Machine-learning estimates for known or invented materials (not calculations).

ML-r²SCAN+rVV10 run on film of Cu(111) on LiTaO3(11−20) (remark: this method failed a lab check) finished: work of separation = 1.02 J m-2
ML-r²SCAN run on Mg3 Mn18 Ta2 (Fd-3m, No. 227) finished: average linear thermal expansion coefficient at 300 K = 14.2 10⁻⁶/K
ML-HSE06 + spin-orbit coupling run on interface of In0.8125Al0.1875As0.5P0.5 with InxGa1−xAs (x = 0.875) on a (001) InP substrate (remark: this method failed a lab check) finished: conduction-band offset (In0.875Ga0.125As minus In0.8125Al0.1875As0.5P0.5) = -0.48 eV
ML-r²SCAN+rVV10 run on Ir(111)–1L SnSe2 interface finished: unrelaxed work of adhesion = 2.80 J m-2
ML-r²SCAN run on O12 Ru3 Th2 Zn1 (R-3m, No. 166) finished: bulk modulus B = 173 GPa
ML-r²SCAN+rVV10 run on SnPbS4 (P213), (110) surface finished: ionization energy = 5.78 eV
ML-r²SCAN run on Nb5 O15 Sc1 Sr2 (P4/mbm, No. 127) finished: modulus of elasticity in shear = 100 GPa
ML-HSE run on SrLaMg2N3F8 (P-31m) finished: predicted VBM–CBM gap = 5.54 eV
ML-r²SCAN+rVV10 run on NaF(100)/zinc-blende AlN(100) interface (remark: this method failed a lab check) finished: work of separation = 1.19 J m-2
an ML model of a learned potential run on Si0.8Sc0.08Ta0.07Al0.05OxNy glass (N/(N+O) = 0.23) finished: mass density ρm = 2.97 g/cm3
ML-r²SCAN with HSE06 band edges run on ordered ZnAs0.5P0.5 (Pca2_1, No. 29), Nb dopant on a Zn site (Nb_Zn) (remark: further charges may be stable) finished: E(1+/0) - E_VBM = 0.69 eV
ML-HSE run on Y8Fe3CuAg4S12O4 (P-1) finished: high-frequency dielectric constant = 6.94